amorphous CaTaHfOx (Ca:Ta:Hf = 44:29:27) was studied in ML-r2SCAN+rVV10 (remark: a learned potential made the glass), where its formation energy per atom equals -3.37 eV per atom. Within ML-r2SCAN+rVV10, amorphous Si-Ba-La-Mg-O-N (cation ratio Si:Ba:La:Mg = 77:12:6:5, N/(N+O) = 0.2) (remark: a learned potential made the glass) is found to have a formation energy per atom of -2.67 eV per atom. amorphous Al56Cr44 oxide was studied in ML-r2SCAN+rVV10 (remark: a learned potential made the glass), where its formation energy per atom equals -2.66 eV per atom. Within ML-r2SCAN+rVV10, amorphous NbSiTaOx (Nb:Si:Ta = 69:24:7) (remark: a learned potential made the glass) is found to have a formation energy per atom of -2.87 eV per atom. Within ML-r2SCAN+rVV10, amorphous Ni–B–H (27 at.% Ni, 46 at.% B and 27 at.% H, 3.219 g/cm3) (remark: a learned potential made the glass) is found to have a formation energy per atom of 0.23 eV per atom. Within ML-r2SCAN+rVV10, amorphous AlSiScOx (Al:Si:Sc = 68:30:2) (remark: a learned potential made the glass) is found to have a formation energy per atom of -3.13 eV per atom. Within ML-DFT-r2SCAN, amorphous ZrCu (atomic ratio Zr:Cu = 70:30) (remark: a learned potential made the glass) is found to have a formation energy per atom of 0.01 eV per atom. Within ML-DFT-r2SCAN, amorphous W–Ti (73 at.% W and 27 at.% Ti) (remark: a learned potential made the glass) is found to have a formation energy per atom of 0.30 eV per atom. Within ML-r2SCAN+rVV10, amorphous BSiZrOx (B:Si:Zr = 56:30:14) (remark: a learned potential made the glass) is found to have a formation energy per atom of -2.82 eV per atom. amorphous TaTeZnOx (Ta:Te:Zn = 73:22:5) was studied in ML-r2SCAN+rVV10 (remark: a learned potential made the glass), where its formation energy per atom equals -2.60 eV per atom. amorphous TiHfSrTaOx (Ti:Hf:Sr:Ta = 43:29:16:12) was studied in ML-r2SCAN+rVV10 (remark: a learned potential made the glass), where its formation energy per atom equals -3.43 eV per atom. Within ML-r2SCAN+rVV10, amorphous Al-Si-Zr-B-O-N (cation ratio Al:Si:Zr:B = 56:26:10:8, N/(N+O) = 0.59) (remark: a learned potential made the glass) is found to have a formation energy per atom of -1.99 eV per atom. Within ML-r2SCAN+rVV10, amorphous Si54Sr25Ge21 oxide (remark: a learned potential made the glass) is found to have a formation energy per atom of -2.80 eV per atom. Within ML-r2SCAN+rVV10, amorphous Sn–S (63 at.% Sn and 37 at.% S) (remark: a learned potential made the glass) is found to have a formation energy per atom of -0.16 eV per atom. Within ML-r2SCAN+rVV10, amorphous SiZrAlBOx (Si:Zr:Al:B = 51:20:15:14) (remark: a learned potential made the glass) is found to have a formation energy per atom of -3.05 eV per atom. Within ML-r2SCAN+rVV10, amorphous Al47Ru24Si15Hf14 oxide (remark: a learned potential made the glass) is found to have a formation energy per atom of -2.87 eV per atom.